These calculated values have been blurred a little, so none is exact

- hafnium oxide in Pca2_1, O-vacancy-assisted migration of O-site N, polar orthorhombic, charge state -1: approximate DFT-r2SCAN (remark: The program warned of excitonic_instability at the lowest form or on the highest hop, so an electronic state may not be the lowest; At the highest saddle the closed shell isn't the lowest electronic state; If the spin changes on the way, to 2 unpaired electrons, the barrier in HSE06 could be as low as 3.03 eV) [0 0 1] migration barrier 2.94 eV
- HfZrO4 in Pc, F on O's site next to Sc on Hf's site, an ordered alloy: approximate DFT-HSE06 acceptor ionization energy (0/−) 5.53 eV
- 4H-SiC in P63mc, Ga on Si's site next to a vacancy of C: approximate DFT-HSE06 binding energy (positive = bound) for neutral pair from neutral constituents 2.77 eV